Estimates only: a machine-learned model predicted what each named method would give, and no value below is a calculation or measurement. Some random noise has been added.

For the dopant segregation energy (best interface site relative to the semiconductor interior, negative if the interface is preferred) for Gd5Si3 on Si(111) with the vanadium interstitial at the interface (remark: an idealized interface), the surrogate r²SCAN value is about -1.7 eV.
The entry for an overlayer of Cr(110) on Zr-ended 211 MAX-type Zr2SnC(0001) with a sheet density of 4.1e14 Si atoms per cm² at the buried interface (remark: this method has passed no lab check, and failed one on pairs that react) records the surrogate r²SCAN+rVV10 relaxed adhesion energy (work per area to split the interface, minimized over which surface keeps the impurity) as 3.5 J/m^2.
Our surrogate r²SCAN estimate of the best-site segregation energy for In occupying one Si site at an interface site in the Cr3Si (A15)/Si(001) stack (remark: an idealized interface) is about -1.3 eV.
Question: For Ta(110) in contact with rock salt-type NaCl(001) across an interface containing 6.5 atoms of Cl per square nanometre (remark: not checked against measurements), what is the relaxed separation work in surrogate r²SCAN? Answer: 0.1 J/m^2.
When Co on In's site next to interstitial O in CuAu-I ordered InGaAs2 (P-4m2, an ordered alloy) is treated with surrogate HSE06, the binding energy (positive if they attract) (between neutral defects) is 0.9 eV.
For a defect pair in monolayer MoTe2 with a single P atom replacing Mo next to Li substituting for Te, surrogate HSE06 gives the defect-pair binding energy (all species neutral, positive for attraction) as 2.17 eV.
The surrogate HSE06 prediction for the binding energy (positive if they attract) (between neutral defects) of S on O's site next to interstitial Sc in wurtzite ZnO (P63mc) is -0.37 eV.
When Al on SiGe(110) with the Ta_i defect at the interface (remark: an idealized interface) is treated with surrogate r²SCAN, the interface segregation energy is about -3.4 eV.
The surrogate r²SCAN value of the bulk-to-interface transfer energy (dopant energy at the best interface site minus that in the semiconductor) for an interstitial W atom at the interface of Ni2Ga3 on Ge(001) (remark: an idealized interface) is about -3.1 eV.
The table lists the surrogate r²SCAN interfacial segregation energy for the Ga/Si(110) heterointerface hosting the Cl interstitial (remark: an idealized interface) as about -2.8 eV.
For an interface holding O at a dose of 6.7e14 cm^-2 between Cu(001) and ζ-Fe2N-type V2C(111) (remark: not checked against measurements), surrogate r²SCAN gives the relaxed interfacial work of separation as 1.3 J/m^2.
The entry for substitutional Sb on the Si site at the interface between VNi3 and Si(110) (remark: an idealized interface) records the surrogate r²SCAN segregation energy as -1.2 eV.
As for the Fe interstitial adjacent to the Pd interstitial in bixbyite indium oxide, the binding energy (positive if they attract) (between neutral defects) with surrogate HSE06 comes out at 0.9 eV.
Surrogate r²SCAN+rVV10 predicts the relaxed work of adhesion for a film of Mo(110) on Hf-ended orthorhombic perovskite-type SrHfO3(101) with C impurities at 1.2e15 cm⁻² at the interface (remark: this method failed a lab check: a work of adhesion's change between two substrates) to be 0.6 J/m^2.
The predicted E_bind for neutral pair from neutral constituents (isolated defects minus complex) for interstitial Hf next to interstitial Hf in cubic Y2O3 (Ia-3), using surrogate HSE06, is about -0.1 eV.
Property: complex binding energy for neutral defects (positive if bound); system: the carbon-sulfur pair (C(Si)–S(i)) in zinc-blende Si0.5Ge0.5 (an ordered alloy); surrogate HSE06 value: 0.4 eV.
In the surrogate r²SCAN description of Al on a host lattice site at the interface of SiGe(001) with an overlayer of Ta2Si (remark: an idealized interface), the interfacial dopant segregation energy is -0.5 eV.
